Estimated by a model fitted to DFT

fcc Pd (111) grown on hexagonal AlN (10-10); ML-r2SCAN+rVV10 (remark: this method failed a lab check: work of separation); work of separation: 2.58 J/m²